Estimated by a model fitted to DFT

## rock-salt zirconium mononitride, N-vacancy-assisted migration of N-site Cu
ML-estimated r2SCAN meta-GGA results
migration barrier: 3.61 eV

## antiferrodistortive STO, Na-on-Sr substitution neighboring a Hf-on-Sr substitution
surrogate HSE06 hybrid DFT results
pair binding energy (Hf_{Sr}• + Na_{Sr}′ → (Hf_{Sr}-Na_{Sr})×, energy cost of separating the pair): -0.05 eV

## 4H-silicon carbide, vanadium interstitial neighboring an Al-on-Si substitution
surrogate HSE06 hybrid DFT results
pair binding energy (Al_{Si}′ + vanadium_{i}•• → (Al_{Si}-vanadium_{i})•, energy cost of separating the pair): 1.37 eV

## zircon-type ZrSiO4, O-vacancy-assisted migration of O-site As, +1 charge state
ML-estimated HSE06 hybrid DFT results
migration barrier: 2.65 eV

## rutile stannic oxide [P42/mnm], Ta-on-Sn substitution neighboring a C-on-O substitution
ML-predicted HSE06 hybrid DFT results
remark: shallow levels aren't counted
E(3+/0) - E_VBM: 2.14 eV

## InGaZnO4 [P2/m], Ga on Zn's site next to Mn on Ga's site, an ordered alloy
surrogate HSE06 hybrid DFT results
pair binding energy (Fermi energy at the conduction band edge, energy cost of separating the pair): 0.12 eV

## β-silicon nitride [P63/m], vanadium interstitial neighboring a C-on-N substitution
ML-HSE06 hybrid DFT results
pair binding energy (Fermi energy at the conduction band edge, energy cost of separating the pair): -0.37 eV

## theta-aluminum oxide, N-on-O substitution neighboring an As-on-Al substitution
estimated HSE06 hybrid DFT results
pair binding energy (Fermi energy at mid-gap, energy cost of separating the pair): 2.62 eV